Compound	Space group	Theory	Result
monoclinic AgP3PdRuO12	P2_1	ML-HSE06	electronic contribution to the dielectric constant 4.92
tetragonal Cs2CdCl4 (cesium cadmium chloride)	I4/mmm	ML-r²SCAN and r²SCAN+rVV10	electronic contribution to the dielectric constant 2.76
cubic ZnSO4	F-43m	ML-PBE0	electronic contribution to the dielectric constant 1.95
rhombohedral TlNb3O8 (thallium niobium oxide)	R3	ML-r²SCAN	electronic contribution to the dielectric constant 5.27
Ti3Ge3PRhO16	P-4b2	ML-HSE06	electronic contribution to the dielectric constant 4.74
rhombohedral BeSe (beryllium selenide)	R3m	ML-r²SCAN and r²SCAN+rVV10	electronic contribution to the dielectric constant 5.56
rhombohedral Mg3SnGe5WO18	R3	ML-HSE06	electronic contribution to the dielectric constant 3.74
CaNi4O8	R-3m	ML-HSE06, on the structure from r²SCAN+U	high-frequency dielectric constant (HSE06) 5.76